Surrogate-model predictions

{"compound": "body-centered cubic Mo(110) deposited on orthorhombic Pd3S(110)", "method": "estimated r2SCAN+rVV10", "work of separation [J/m2]": 3.89}
{"compound": "Pnnm Zr2Se(110) on P-3m1 Zr5Te6(11-20)", "method": "estimated r2SCAN+rVV10", "work of separation [J/m2]": 2.28}
{"compound": "Fd-3m PrPt2(100) on Cmcm ZrSi(010)", "method": "estimated r2SCAN+rVV10", "work of separation [J/m2]": 3.48}
{"compound": "cubic Ni3Ge(100) deposited on tetragonal SnO2(100)", "method": "estimated r2SCAN+rVV10", "remark": "this method failed a lab check: work of separation", "work of separation [J/m2]": 2.23}
{"compound": "D8m W5Si3(110) deposited on wolframite-type ZnWO4(010)", "method": "estimated r2SCAN+rVV10", "remark": "this method failed a lab check: work of separation", "work of separation [J/m2]": 1.47}
{"compound": "Cmc21 Bi2GeO5(100) on Cmc21 Rb2S3(010)", "method": "estimated r2SCAN+rVV10", "work of separation [J/m2]": 0.77}
{"compound": "monoclinic Pt5Se4(001) deposited on rhombohedral NaLuS2(10-14)", "method": "estimated r2SCAN+rVV10", "remark": "this method failed a lab check: work of separation", "work of separation [J/m2]": 0.73}
{"compound": "hexagonal Ti(10-11) deposited on cubic Pd3Sn(110)", "method": "estimated r2SCAN+rVV10", "work of separation [J/m2]": 4.53}
{"compound": "CsCl-type PrMg(100) deposited on cubic IrP3(100)", "method": "estimated r2SCAN+rVV10", "remark": "this method failed a lab check: work of separation", "work of separation [J/m2]": 3.36}
{"compound": "tetragonal TiAl(001) deposited on orthorhombic ZrGe2(010)", "method": "estimated r2SCAN+rVV10", "work of separation [J/m2]": 4.6}
{"compound": "tetragonal Ca4Sb2O(001) deposited on orthorhombic Ag2GeO3(001)", "method": "estimated r2SCAN+rVV10", "work of separation [J/m2]": 1.51}
{"compound": "Cmcm ScGe(111) on P4/mmm MnIr(110)", "method": "estimated r2SCAN+rVV10", "work of separation [J/m2]": 3.52}
{"compound": "hexagonal NbN(10-10) deposited on cubic Li2AgSb(100)", "method": "estimated r2SCAN+rVV10", "remark": "this method failed a lab check: work of separation", "work of separation [J/m2]": 1.53}
{"compound": "tetragonal InBi(001) deposited on rhombohedral CuGaO2(01-12)", "method": "estimated r2SCAN+rVV10", "remark": "this method failed a lab check: work of separation", "work of separation [J/m2]": 0.49}
{"compound": "orthorhombic ScSi(010) deposited on tetragonal TiGa3(101)", "method": "estimated r2SCAN+rVV10", "work of separation [J/m2]": 2.11}
{"compound": "monoclinic Ta2Te3(20-1) deposited on trigonal HfTe2(0001)", "method": "estimated r2SCAN+rVV10", "work of separation [J/m2]": 0.26}
{"compound": "cubic VN(100) deposited on orthorhombic SnS(100)", "method": "estimated r2SCAN+rVV10", "remark": "this method failed a lab check: work of separation", "work of separation [J/m2]": 0.59}
{"compound": "hexagonal ScB2(10-11) deposited on tetragonal SnF4(001)", "method": "estimated r2SCAN+rVV10", "remark": "this method failed a lab check: work of separation", "work of separation [J/m2]": 1.96}
{"compound": "cubic LaNi2(111) deposited on cubic CdF2(111)", "method": "estimated r2SCAN+rVV10", "remark": "this method failed a lab check: work of separation", "work of separation [J/m2]": 1.78}
{"compound": "hexagonal Hf2S(10-12) deposited on orthorhombic Cu3Ge(001)", "method": "estimated r2SCAN+rVV10", "work of separation [J/m2]": 3.12}
{"compound": "orthorhombic Pd7Se4(110) deposited on orthorhombic NiSi(011)", "method": "estimated r2SCAN+rVV10", "work of separation [J/m2]": 2.65}
{"compound": "cubic HfRu(111) deposited on trigonal Ni2In3(01-11)", "method": "estimated r2SCAN+rVV10", "work of separation [J/m2]": 3.51}
{"compound": "cubic BAs(111)B deposited on SiO2(001) [I-42d]", "method": "estimated r2SCAN+rVV10", "work of separation [J/m2]": 1.46}
{"compound": "I41/a ZrGeO4(112) on Fm-3m NaBr(100)", "method": "estimated r2SCAN+rVV10", "work of separation [J/m2]": 0.45}
{"compound": "tetragonal Ti5Si4(001) deposited on hexagonal CdS(10-10)", "method": "estimated r2SCAN+rVV10", "remark": "this method failed a lab check: work of separation", "work of separation [J/m2]": 1.82}
{"compound": "P-3m1 TiSe2(0001) on P42/m PdS(101)", "method": "estimated r2SCAN+rVV10", "remark": "this method failed a lab check: work of separation", "work of separation [J/m2]": 0.43}
{"compound": "cubic TlBr(110) deposited on half-Heusler ThNiSn(110)", "method": "estimated r2SCAN+rVV10", "work of separation [J/m2]": 1.28}
{"compound": "tetragonal SrGa4(112) deposited on cubic RbF(100)", "method": "estimated r2SCAN+rVV10", "remark": "this method failed a lab check: work of separation", "work of separation [J/m2]": 0.42}
{"compound": "orthorhombic LiC(101) deposited on tetragonal Bi2O2Se(101)", "method": "estimated r2SCAN+rVV10", "work of separation [J/m2]": 0.56}
{"compound": "face-centered cubic Al(110) deposited on orthorhombic ScGe(001)", "method": "estimated r2SCAN+rVV10", "work of separation [J/m2]": 1.65}
{"compound": "cubic TiIr3(111) deposited on hexagonal PbI2(0001) [4H polytype]", "method": "estimated r2SCAN+rVV10", "remark": "this method failed a lab check: work of separation", "work of separation [J/m2]": 0.69}
{"compound": "rhombohedral B13C2(0001) deposited on hexagonal LiPd(10-11)", "method": "estimated r2SCAN+rVV10", "work of separation [J/m2]": 3.55}